A machine-learned model estimated all of the following values to approximate the stated functional; they are not calculations or measurements. Some random noise has been added.

Q: What is the ML-estimated HSE06 attachment energy (one extra neutral interstitial joining a neutral cluster, positive if bound) for the defect in germanium made by adding an interstitial Au atom to a vacancy decorated with one B on adjacent substitutional sites? A: about 5.0 eV.
We report the ML-estimated r2SCAN work of adhesion (energy per area to part the interface into relaxed surfaces, leaving the impurity where the energy is lower) for Cr(110)/A-type sesquioxide-type La2O3(0001) with 3.7 atoms of B per square nanometre between film and substrate (remark: not checked against measurements) as about 1.9 J/m².
For substitutional Te on the Si site at an interface site in the Ni5Ga3/Si(111) stack (remark: an idealized interface), we find the ML-estimated r2SCAN segregation energy (energy change on moving the dopant from inside the semiconductor to its most stable interface site) to be -1.4 eV.
ML-estimated r2SCAN | an overlayer of Pt(111) on α-cristobalite-type SiO2(001) with S at a coverage of 0.75 ML at the buried interface (remark: not checked against measurements) | work of separation after relaxation | 0.1 J/m2
